Crystal, Space group, Functional, Average effective mass of holes [m0]
monoclinic Ti3SnO8, No. 3, "an ML model of a calculation of effective masses (r2SCAN on HSE06's structure, without spin-orbit coupling)", 3.2